Surrogate-model predictions

monoclinic HfO2, V_Hf-Ni_i pair
functional: ML-predicted HSE06
remark: shallow levels aren't counted
ε(+2/+1) − E_V: 0.94 eV